Estimated by a model fitted to DFT

When cubic Fe3Al (100) deposited on hexagonal RhTe (10-10) is calculated with ML-estimated r2SCAN+rVV10, the work of separation is 2.38 J/m².
We ran ML-estimated r2SCAN+rVV10 on orthorhombic Pd7Se4 (010) deposited on orthorhombic FeAl6 (100) and found that its work of separation is 3.16 J/m².
We ran ML-estimated r2SCAN+rVV10 on cubic Pt (111) deposited on rhombohedral KYS2 (10-14) (remark: this method failed a lab check: work of separation) and found that its work of separation is 1.33 J/m².
When monoclinic SrBiO3 (10-1) deposited on rhombohedral CuGaO2 (01-12) is calculated with ML-estimated r2SCAN+rVV10, the work of separation is 1.51 J/m².
When W (111) [Pm-3n] deposited on trigonal PtTe2 (0001) is calculated with ML-estimated r2SCAN+rVV10, the work of separation is 2.86 J/m².
We ran ML-estimated r2SCAN+rVV10 on the Al (111)–ruthenium diboride-structured OsB2 (110) interface (remark: this method has passed no lab check, and failed one on pairs that react) and found that its work of separation is 2.73 J/m².
When Pna21 ZnCl2(110) on I4/mmm XeF2(101) is calculated with ML-estimated r2SCAN+rVV10, the work of separation is 0.23 J/m².
We ran ML-estimated r2SCAN+rVV10 on orthorhombic K2PtS2 (011) deposited on hexagonal CaAgP (10-10) and found that its work of separation is 0.65 J/m².
When cubic RbF (100) deposited on cubic MgSe (100) is calculated with ML-estimated r2SCAN+rVV10, the work of separation is 0.5 J/m².
When cubic HfN (100) deposited on tetragonal CuInTe2 (001) is calculated with ML-estimated r2SCAN+rVV10 (remark: this method failed a lab check: work of separation), the work of separation is 1.49 J/m².
When orthorhombic VB (010) deposited on cubic Li2S (110) is calculated with ML-estimated r2SCAN+rVV10 (remark: this method failed a lab check: work of separation), the work of separation is 1.4 J/m².
When cubic VTc (110) deposited on rhombohedral B6P (10-11) is calculated with ML-estimated r2SCAN+rVV10 (remark: this method failed a lab check: work of separation), the work of separation is 5.16 J/m².
When the La (111)–wurtzite-structured AlN (10−10) interface is calculated with ML-estimated r2SCAN+rVV10 (remark: this method failed its lab check), the work of separation is 2.37 J/m².
When P63/mmc Nd(0001) on P63mc GaN(10-10) is calculated with ML-estimated r2SCAN+rVV10 (remark: this method failed a lab check: work of separation), the work of separation is 2.6 J/m².
We ran ML-estimated r2SCAN+rVV10 on Pm-3m NdZn(100) on I-42d AgGaTe2(110) (remark: this method failed a lab check: work of separation) and found that its work of separation is 1.92 J/m².
When Pm-3n Nb3Pt(110) on P2/c InTaO4(110) is calculated with ML-estimated r2SCAN+rVV10 (remark: this method failed a lab check: work of separation), the work of separation is 3.2 J/m².
We ran ML-estimated r2SCAN+rVV10 on tetragonal MoO2 (100) deposited on cubic Cu (110) and found that its work of separation is 1.2 J/m².
We ran ML-estimated r2SCAN+rVV10 on orthorhombic Ga (001) deposited on cubic MgCu2 (111) and found that its work of separation is 2.65 J/m².
When cubic Th (111) deposited on hexagonal PdTe (0001) is calculated with ML-estimated r2SCAN+rVV10, the work of separation is 3.36 J/m².
When orthorhombic ThSe2 (101) deposited on monoclinic SrGa4O7 (100) is calculated with ML-estimated r2SCAN+rVV10, the work of separation is 1.25 J/m².
When tetragonal Ta2Si (112) deposited on trigonal AlPO4 (0001) is calculated with ML-estimated r2SCAN+rVV10 (remark: this method failed a lab check: work of separation), the work of separation is 2.51 J/m².
We ran ML-estimated r2SCAN+rVV10 on orthorhombic Ir3Si4 (100) deposited on cubic PrHg (110) and found that its work of separation is 2.56 J/m².
When orthorhombic V3B4 (001) deposited on hexagonal LiO (0001) is calculated with ML-estimated r2SCAN+rVV10 (remark: this method failed a lab check: work of separation), the work of separation is 4.42 J/m².
We ran ML-estimated r2SCAN+rVV10 on cubic ZnS (110) deposited on rhombohedral KNO3 (11-20) and found that its work of separation is 0.34 J/m².